Rough figures, taken from calculations and perturbed at random

- monoclinic HfO2 [P21/c], extra, interstitial O atom beside W on the Hf site: approximate HSE06 (remark: W_Hf–O_i(-2) is lower with its parts further apart; the host may rearrange around W_Hf–O_i(-3)) -2/-3 ionization level above the VBM 4.13 eV